Machine-learning estimates, not calculations

ML-r2SCAN+rVV10 run on nickel subsulfide (10-11) (R32)/manganese arsenide (10-10) (P6_3/mmc) interface finished: work of separation = 1.04 J/m²
ML-r2SCAN+rVV10 run on Ta4N5 (100) (I4/m)/titanium disilicide (001) (Fddd) interface finished: work of separation = 3.16 J/m²